Formula  Symmetry  Case  Method  Remark  Result
Au₄PdPTe₂  P2/m  -  ML-r²SCAN+rVV10  -  imaginary part of the relative permittivity at 633 nm 19.8
Tl₄S₃  Pnma  substitutional As impurity at the S site (AsS)  ML-DD-RSH-CAM  further charges may be stable  E_CBM - E(+/0) 0.94 eV